Q: What does ML-r2SCAN give for a (112̄0)-oriented CaPd₆Bi₂ surface in P3̄m1?
A: The work function is 4.11 eV.